Output of a DFT surrogate for known or invented materials (not first-principles results)

ML-r2SCAN, quasi-harmonic to first order gives LaIr in Pm-3m a r²SCAN orientation-averaged coefficient of linear thermal expansion at 300 K of 10.9 ppm/°C. ML-DFT-HSE06 gives Mo(Ba) in orthorhombic Ba2F6La in Immm (remark: further charges may be stable) a charge-state transition level (1-/0) referenced to the VBM of 1.54 eV.